Estimated by a model fitted to DFT

Q: What does surrogate r2SCAN give for the -6 state of Ca on Zr moving with a neighbouring V_Zr in monoclinic ZrO2?
A: The long-range migration barrier is 2.45 eV.

Task: estimate the estimated HSE06 result for Cd on interstitial sites in charge state +2 in HfZrO4 [Pc] (ordered ferroelectric).
Answer: hopping barrier for long-range diffusion 1.54 eV

Q: What does ML-estimated r2SCAN give for interstitially diffusing F carrying total charge +1 in GaN [P63mc] (wurtzite)?
A: The kinetic barrier to long-range diffusion is 1.87 eV.

Q: What does ML-predicted HSE06 give for the +2 state of mobile interstitial Si in Al2O3 [C2/m] (θ-phase)?
A: The migration enthalpy is 0.95 eV.

Task: estimate the ML-predicted HSE06 result for the +2 state of interstitial Hf atoms in GaP [F-43m] (zinc-blende).
Answer: migration barrier 1.67 eV

Task: estimate the estimated HSE06 result for tantalum migration by the vacancy mechanism in GaSb [F-43m] (zinc-blende, on Ga's site, paired with a vacancy of Ga, charge 0).
Answer: hopping barrier for long-range diffusion 1.99 eV